Crystal & Symmetry & System & Theory & Remark & Ionization energy [eV] \\
\hline
Sb2MoO6 & Aea2 & (110) surface & ML-r²SCAN & - & 6.60 \\
monoclinic Al₂As₁₀GaMg₁₀Rh₃Zn₄ & C2 & (101)-oriented surface & ML-r²SCAN & - & 4.23 \\
tetragonal Ge₃Nd₄O₁₂ & I4₁/a & (123)-oriented surface & ML-r2SCAN+rVV10 & 4f levels left out & 6.06 \\
orthorhombic BeO₂Zn & Pmc2₁ & (010)-oriented surface & ML-r²SCAN & - & 6.45 \\
K4Sr2SnAs4 & Cmc21 & (010) surface & ML-r2SCAN+rVV10 & - & 2.35 \\
orthorhombic BaCuLaS₃ & Cmcm & (130)-oriented surface & ML-r2SCAN+rVV10 & - & 4.01 \\
orthorhombic GaSbTeZn & Pmn2₁ & (010)-oriented surface & ML-r²SCAN & - & 4.77 \\
triclinic C₁₈H₂₆CuN₄O₄ & P1̄ & (111)-oriented surface & ML-r2SCAN+rVV10 & - & 5.05 \\
MgAl2GeN4 & P21 & (001) surface & ML-r²SCAN & - & 5.32 \\
cubic BrCs & Fm3̄m & (111)-oriented surface & ML-r2SCAN+rVV10 & - & 5.71 \\
triclinic Al₃F₁₂Pd & P1̄ & (011)-oriented surface & ML-r²SCAN & - & 9.25 \\
Ga4As2Se3 & Imm2 & (110) surface & ML-r2SCAN+rVV10 & - & 5.81 \\
Na2Ca2O3 & P21/c & (011) surface & ML-r²SCAN & - & 3.25 \\
monoclinic ordered PbHf₀.₅Ti₀.₅O₃ & Pc & (010)-oriented surface & ML-r²SCAN & - & 6.03 \\
orthorhombic NiO₂Rb & Pnnm & (100)-oriented surface & ML-r²SCAN & - & 3.56 \\
monoclinic AsSe₂ & P2₁ & (201̄)-oriented surface & ML-r2SCAN+rVV10 & - & 5.38 \\